All values below are estimates from a machine-learned model of what the named method would give, not calculations or measurements. Some random noise has been added.

In the estimated HSE description of Cr on B's site next to F on N's site in h-BN (P63/mmc), the binding energy for neutral defects (positive if bound) is about 3.5 eV.
The estimated HSE result for the binding energy (positive if they attract) (between neutral defects) of the Ba_Si–Re_Si complex in β-Si3N4 (P63/m) is 0.6 eV.
With exchange and correlation described by estimated HSE, the binding energy (positive if they attract) (between neutral defects) for a nearest-neighbor Wᵢ–Mn_Ge pair in rutile GeO₂ (P4₂/mnm) is about 4.22 eV.
The estimated HSE prediction for the pair binding energy for neutral defects (energy cost of separating the pair) of Te on O's site next to Zr on Ti's site in anatase TiO2 (I41/amd) is 0.1 eV.
In the estimated HSE description of the platinum-sodium pair (Pt<sub>i</sub>–Na<sub>i</sub>) in hexagonal boron nitride, the E<sub>b</sub> for neutral pair from neutral constituents (positive means attraction) is about 2.31 eV.
Modelling Ru on Ti's site next to Si on O's site in anatase TiO2 (I41/amd) with estimated HSE, one finds that the pair binding energy for neutral pair from neutral constituents (energy released on pairing) is 2.3 eV.
We consider Se on P's site next to interstitial W in zinc-blende InP (F-43m), for which the estimated HSE binding energy (positive if they attract) (between neutral defects) is -0.3 eV.
The estimated HSE data give the binding energy (positive if they attract) (between neutral defects) for an Al–Cl defect pair (Al_{i}–Cl_{O}) in cubic Sc2O3 as about -1.1 eV.
If you need the binding energy (positive if they attract) (between neutral defects) for a Ga–Zn defect pair (Ga_Cu–Zn_i) in cuprite (cuprous oxide), estimated HSE gives about 1.9 eV.
Modelling a complex of the platinum interstitial and the zinc interstitial (Pt$_\text{i}$–Zn$_\text{i}$) in quartz-type germanium dioxide with estimated HSE, one finds that the complex binding energy for neutral pair from neutral constituents (positive means attraction) is about 1.3 eV.
If you need the binding energy of the complex (neutral pair from neutral constituents, energy released on pairing) for the v_As–O_As center in CuAu-I ordered As2GaIn (an ordered alloy), estimated HSE gives about 0.9 eV.
Checked the estimated HSE binding energy (positive if they attract) (between neutral defects) for the Cr_i–Sb_Ga complex in GaN and got 0.4 eV.
In this work, the Eb for neutral defects (isolated defects minus complex) for the Se_{As}–Ca_{Ga} complex in zinc blende gallium monoarsenide at the estimated HSE level is 1.86 eV.
For the E$_{bind}$ for neutral defects (energy released on pairing) for the complex formed by Ti-site In and Ti-site Ca in antiferrodistortive strontium titanate, the estimated HSE value is -0.5 eV.
Estimated HSE | the V_La-Ru_i associate in rhombohedral perovskite lanthanum aluminate | pair binding energy (neutral pair from neutral constituents, isolated defects minus complex) | 7.0 eV
Going by estimated HSE, the Eb for neutral pair from neutral constituents (isolated defects minus complex) for a pair made of vanadium substituting for gallium and silicon substituting for arsenic in zinc-blende GaAs should be about 0.9 eV.
Note on nitrogen replacing oxygen paired with selenium replacing oxygen in quartz-type germanium dioxide: complex binding energy for neutral defects (energy released on pairing) with estimated HSE is 0.7 eV.
[estimated HSE] The binding energy (positive if they attract) (between neutral defects) for a fluorine–hafnium defect pair (F$_{O}$–Hf$_{i}$) in rutile tin dioxide is about -0.8 eV.
